Estimated by a model fitted to DFT

{"compound": "4H-CSi", "system": "scandium dopant on a silicon site next to a nitrogen dopant on a silicon site", "method": "ML-predicted HSE06 hybrid DFT", "binding energy (positive if they attract) (N_Si(+1) + Sc_Si(0) → N_Si–Sc_Si(+1)) [eV]": 0.88}
{"compound": "MgO", "system": "carbon interstitial migration, doubly negative", "method": "surrogate r2SCAN meta-GGA", "migration barrier [eV]": 2.09}
{"compound": "rutile SnO2", "space_group": "P42/mnm", "system": "In on Sn's site next to W on Sn's site", "method": "surrogate HSE06 hybrid DFT", "remark": "shallow levels aren't counted", "transition level above valence band (+1/0) [eV]": 2.71}
{"compound": "A-type La2O3", "system": "silicon dopant on a lanthanum site next to a magnesium dopant on a lanthanum site", "method": "estimated HSE06 hybrid DFT", "binding energy (positive if they attract) (Mg_La(-1) + Si_La(+1) → Mg_La–Si_La(0)) [eV]": 0.38}
{"compound": "alpha-Al2O3", "space_group": "R-3c", "system": "chromium interstitial next to a titanium dopant on an aluminum site", "method": "estimated HSE06 hybrid DFT", "remark": "shallow levels aren't counted", "transition level above valence band (0/-1) [eV]": 6.25}
{"compound": "Si", "system": "substitutional selenium next to substitutional sodium", "method": "ML-predicted HSE06 hybrid DFT", "binding energy (positive if they attract) (Na_Si(-1) + Se_Si(+1) → Na_Si–Se_Si(0)) [eV]": 1.95}
{"compound": "beta-Ga2O3", "space_group": "C2/m", "system": "antimony dopant on a gallium site next to a carbon dopant on an oxygen site", "method": "surrogate HSE06 hybrid DFT", "binding energy (positive if they attract) (C_O(0) + Sb_Ga(0) → C_O–Sb_Ga(0)) [eV]": 2.03}
{"compound": "monoclinic O2Zr", "system": "niobium dopant on a zirconium site next to a barium dopant on a zirconium site", "method": "ML-HSE06 hybrid DFT", "remark": "shallow levels aren't counted", "transition level above valence band (+1/-1) [eV]": 1.43}
{"compound": "zinc-blende BN", "system": "potassium interstitial next to a titanium dopant on a boron site", "method": "ML-predicted HSE06 hybrid DFT", "binding energy (positive if they attract) (Ti_B(+1) + K_i(+1) → Ti_B–K_i(+2)) [eV]": -0.33}
{"compound": "zinc-blende SiGe", "space_group": "F-43m", "system": "Ga on Si's site next to interstitial N, an ordered alloy", "method": "estimated HSE06 hybrid DFT", "binding energy (positive if they attract) (Ga_Si(-1) + N_i(+1) → Ga_Si–N_i(0)) [eV]": 0.55}
{"compound": "wurtzite GaN", "space_group": "P63mc", "system": "Mn on Ga's site next to interstitial Ni", "method": "surrogate HSE06 hybrid DFT", "binding energy (positive if they attract) (between neutral defects) [eV]": 1.57}
{"compound": "tetragonal OSn", "system": "hafnium dopant on a tin site next to a gallium dopant on a tin site", "method": "estimated HSE06 hybrid DFT", "binding energy (positive if they attract) (Ga_Sn(0) + Hf_Sn(0) → Ga_Sn–Hf_Sn(0)) [eV]": 0.06}
{"compound": "garnet Al5O12Y3", "system": "ruthenium interstitial migration, doubly positive", "method": "ML-predicted r2SCAN meta-GGA", "migration barrier [eV]": 1.43}
{"compound": "cubic O3Y2", "space_group": "Ia-3", "system": "lithium dopant on an yttrium site next to an aluminum dopant on an yttrium site", "method": "ML-predicted HSE06 hybrid DFT", "remark": "shallow levels aren't counted", "transition level above valence band (+1/0) [eV]": 0.99}
{"compound": "Cu", "space_group": "Fm-3m", "system": "As migration by the vacancy mechanism, fcc, on Cu's site, paired with a vacancy of Cu", "method": "ML-estimated r2SCAN meta-GGA", "migration barrier [eV]": 0.85}
{"compound": "TiO2", "space_group": "P42/mnm", "system": "Br migration by the interstitial mechanism, rutile, charge +3", "method": "ML-HSE06 hybrid DFT", "migration barrier [eV]": 1.16}
{"compound": "2H-MoS2", "space_group": "P6_3/mmc", "system": "potassium interstitial next to a missing sulfur atom", "method": "ML-estimated HSE06 hybrid DFT", "remark": "shallow levels aren't counted", "transition level above valence band (0/-1) [eV]": 0.96}
{"compound": "GaInO4Zn", "space_group": "P2/m", "system": "tin dopant on an indium site next to a scandium dopant on a gallium site, ordered arrangement of the alloy atoms", "method": "ML-estimated HSE06 hybrid DFT", "binding energy (positive if they attract) (Sc_Ga(0) + Sn_In(+1) → Sc_Ga–Sn_In(+1)) [eV]": 0.02}
{"compound": "AlN", "system": "gallium dopant on an aluminum site next to a chlorine dopant on a nitrogen site", "method": "ML-HSE06 hybrid DFT", "binding energy (positive if they attract) (Cl_N(0) + Ga_Al(0) → Cl_N–Ga_Al(0)) [eV]": 0.67}
{"compound": "beta-N4Si3", "space_group": "P6_3/m", "system": "indium dopant on a silicon site next to a gallium dopant on a silicon site", "method": "estimated HSE06 hybrid DFT", "binding energy (positive if they attract) (Ga_Si(0) + In_Si(0) → Ga_Si–In_Si(0)) [eV]": 0.35}
{"compound": "cubic BAs", "space_group": "F-43m", "system": "Mg on B's site next to a vacancy of B", "method": "surrogate HSE06 hybrid DFT", "remark": "shallow levels aren't counted", "transition level above valence band (-1/-2) [eV]": 1.14}
{"compound": "InP", "system": "germanium interstitial migration, doubly negative", "method": "ML-predicted r2SCAN meta-GGA", "migration barrier [eV]": 1.05}
{"compound": "tetragonal O3SrTi", "system": "aluminum interstitial migration, singly positive", "method": "estimated r2SCAN meta-GGA", "migration barrier [eV]": 1.22}
{"compound": "Ge", "space_group": "Fd-3m", "system": "Sb migration by the vacancy mechanism, diamond-cubic, on Ge's site, paired with a vacancy of Ge, charge 0", "method": "estimated r2SCAN meta-GGA", "migration barrier [eV]": 0.89}
{"compound": "alpha-quartz O2Si", "space_group": "P3_221", "system": "lithium interstitial next to a lithium interstitial", "method": "surrogate HSE06 hybrid DFT", "binding energy (positive if they attract) (Li_i(-1) + Li_i(+1) → Li_i–Li_i(0)) [eV]": 2.42}
{"compound": "AsGa", "system": "zirconium interstitial migration, net charge +4", "method": "estimated r2SCAN meta-GGA", "migration barrier [eV]": 2.05}
{"compound": "bixbyite In2O3", "space_group": "Ia-3", "system": "Ca on In's site next to Ca on In's site", "method": "estimated HSE06 hybrid DFT", "binding energy (positive if they attract) (Ca_In(0) + Ca_In(+1) → Ca_In–Ca_In(+1)) [eV]": 1.19}
{"compound": "sinoite (N2OSi2)", "system": "missing oxygen atom next to a tin dopant on a silicon site", "method": "ML-predicted HSE06 hybrid DFT", "binding energy (positive if they attract) (Sn_Si(-1) + v_O(0) → Sn_Si–v_O(-1)) [eV]": 2.45}
{"compound": "WC-type NTa", "system": "nitrogen-vacancy-assisted migration of nitrogen-site lutetium", "method": "surrogate r2SCAN meta-GGA", "migration barrier [eV]": 5}
{"compound": "NiSi", "space_group": "Pnma", "system": "W migration by the vacancy mechanism, orthorhombic, on Si's site, paired with a vacancy of Si", "method": "ML-r2SCAN meta-GGA", "migration barrier [eV]": 1.81}
{"compound": "rhombohedral AlLaO3", "system": "rhenium dopant on a lanthanum site next to a chlorine dopant on an oxygen site", "method": "ML-HSE06 hybrid DFT", "binding energy (positive if they attract) (Cl_O(+1) + Re_La(-1) → Cl_O–Re_La(0)) [eV]": 0.88}
{"compound": "monoclinic HfO2", "system": "iron interstitial next to a lutetium dopant on a hafnium site", "method": "surrogate HSE06 hybrid DFT", "binding energy (positive if they attract) (Lu_Hf(-1) + Fe_i(-1) → Lu_Hf–Fe_i(-2)) [eV]": 0.03}